Surrogate-model predictions

When NiSi(011) (Pnma) with a TaGe2(10-10) (P6_222) overlayer is calculated with ML-estimated r2SCAN+rVV10, the W_sep is 3.3 J/m2.

We ran ML-estimated r2SCAN+rVV10 on La2Zr2O7(110) (Fd-3m) with a Cu2HgGeS4(110) (I-42m) overlayer and found that its W_sep is 0.7 J/m2.

We ran ML-estimated r2SCAN+rVV10 on PbZrO3(001) (Pbam) with a TiB(001) (Pnma) overlayer (remark: this method failed a lab check: work of separation) and found that its W_sep is 3.4 J/m2.

We ran ML-estimated r2SCAN+rVV10 on HfSiS(001) (P4/nmm) with a RhTe(10-11) (P6_3/mmc) overlayer and found that its W_sep is 0.9 J/m2.

When GaF3(10-14) (R-3c) with an In(001) (I4/mmm) overlayer is calculated with ML-estimated r2SCAN+rVV10 (remark: this method failed a lab check: work of separation), the W_sep is 0.5 J/m2.

We ran ML-estimated r2SCAN+rVV10 on PtTe2(0001) (P-3m1) with a Zr2InN(0001) (P6_3/mmc) overlayer and found that its W_sep is 2.4 J/m2.

We ran ML-estimated r2SCAN+rVV10 on Ag(110) (Fm-3m) with a Bi3Se4(0001) (R-3m) overlayer and found that its W_sep is 0.8 J/m2.

When YNbO4(010) (C2/c) with a PrN(100) (Fm-3m) overlayer is calculated with ML-estimated r2SCAN+rVV10, the W_sep is 1.1 J/m2.